Estimates for ideal, clean interfaces

When Ce(111) on AlF3(01−12) (rhombohedral trifluoride structure) is calculated with ML-r²SCAN+rVV10 (remark: this method failed a lab check: a work of adhesion's change between two substrates), the work of separation is 1.08 J/m².

When P63/mmc Mo2GaC(10-12) on Cmmm Nb5B6(010) is calculated with ML-r²SCAN+rVV10, the work of separation is 4.21 J/m².

We ran ML-r²SCAN+rVV10 on Ta5Si3(110) with a V2C(110) overlayer and found that its work of separation is 5.16 J/m².

When Pt(110) with a TiW(110) [bcc (110)] overlayer is calculated with ML-r²SCAN+rVV10, the work of separation is 5.8 J/m².

When Au(001) on Al-ended Ti3AlC2(0001) (312 MAX structure) is calculated with ML-r²SCAN+rVV10 (remark: this method has passed no lab check, and failed one on pairs that react), the work of separation is 3.15 J/m².

When P42/n Zr3Ge(100) on I4/mmm NbGa3(001) is calculated with ML-r²SCAN+rVV10, the work of separation is 3.25 J/m².

When Ce(001) in contact with orthorhombic perovskite-type YAlO3(001) is calculated with ML-r²SCAN+rVV10 (remark: this method failed a lab check: a work of adhesion's change between two substrates), the work of separation is 1.94 J/m².

We ran ML-r²SCAN+rVV10 on TiGe2(111) with a Hf2Te(001) overlayer and found that its work of separation is 1.3 J/m².